Values estimated by a neural network for real and hypothetical materials (not calculations)

monoclinic RbCrAs$_2$Se$_5$S$_2$ (space group C2) / ML-r2SCAN+rVV10 / m$_h$* 2.43 m0
tetragonal Mg$_5$Sn$_4$Bi (space group P4/mmm) / ML-DFT-r2SCAN / plasma energy 8.71 eV
non-crystalline Co$_3$As$_{30}$Te$_{57}$S$_{10}$ / ML-r2SCAN+rVV10 (remark: a learned potential made the glass) / E$_{form}$ 0.07 eV/atom
orthorhombic CsTmZnSe$_3$ (space group Cmcm), (0 0 1) face, from the bulk band edges / ML-DFT-HSE06 (remark: 4f levels left out) / ionization potential 5.20 eV
monoclinic ZrMoO$_4$ (space group P2/c) / ML-r2SCAN+U and HSE06 / static dielectric constant κ 22.8
orthorhombic IrGa$_2$ (space group Pnnm), (0 0 1) face / ML-RPBE / surface energy per unit area 1.08 J m⁻²
monolayer PdSe2 on Pt(110) / ML-r2SCAN+rVV10 / rigid work of separation 2.01 J m⁻²
trigonal Tl$_2$ReO$_5$ (space group P321) / ML-r2SCAN0 (remark: without LO-TO splitting) / maximum zone-center phonon frequency (no LO-TO splitting) 977 1/cm
orthorhombic Na$_2$TiSe$_3$ (space group Cmcm), V$_{Se}$ defect / ML-DFT-HSE06 (remark: further charges may be stable) / (+/0) defect level above the top of the valence band 1.51 eV
orthorhombic ScAgPt$_2$F$_{12}$ (space group P222$_1$), (0 0 1) face / ML-DFT-r2SCAN / ionization potential 8.17 eV
orthorhombic Ag$_2$SiO$_3$ (space group P2$_1$2$_1$2$_1$) / ML-DD-r2SCANH with spin-orbit coupling / estimated VBM–CBM gap 2.77 eV
Bi(0001) on YB-ended YB2(11−21) (aluminium diboride structure) / ML-r2SCAN+rVV10 (remark: this method failed a lab check) / work of separation W$_{sep}$ 1.27 J m⁻²